These calculated values have been blurred a little, so none is exact.

Our approximate DFT-r2SCAN estimate of the E(solute at interface) − E(solute in bulk Al0.5Ga0.5As) for interfacial Zn occupying Al or Ga lattice sites in the Al0.5Ga0.5As/GaAs(001) heterostructure (0.78×10¹⁴ per cm²) is about -0.2 eV.
In this work, the E(solute at interface) − E(solute in bulk GaAs) for substitutional N on the As site at the Al0.25Ga0.75As/GaAs(001) interface (0.78×10¹⁴ per cm²) at the approximate DFT-r2SCAN level is -0.3 eV.
Turning to interfacial Sc occupying Al or Ga lattice sites in the Al0.25Ga0.75As/GaAs(001) heterostructure (0.78×10¹⁴ per cm²), the approximate DFT-r2SCAN E(solute at interface) − E(solute in bulk Al0.25Ga0.75As) amounts to 0.00 eV.
For Sn in place of Al or Ga at the interface of Al0.5Ga0.5As on GaAs(001) (1.56×10¹⁴ per cm²), we find the approximate DFT-HSE06 E(solute at interface) − E(solute in bulk GaAs) to be about -0.13 eV.
